# Estimates from a network trained on simulations for known or invented materials

Crystal & Method & Remark & Reversible work per unit area to separate the interface into two free surfaces [J/m2] \\
\hline
NiAl(110) coating on thortveitite-type Sc$_2$Si$_2$O$_7$(110) & ML-r²SCAN+rVV10 & this method failed a lab check & 0.74 \\
Y(0001) coating on Ta-terminated CuAl2-type Ta$_2$B(001) & ML-r²SCAN+rVV10 & this method failed a lab check & 3.10 \\
Al$_3$Sc(111) coating on fluorite-type CdF$_2$(111) & ML-r²SCAN+rVV10 & this method failed a lab check & 1.11 \\
Pt(111) coating on rock salt-type NaCl(110) & ML-r²SCAN+rVV10 & this method failed a lab check & 0.64 \\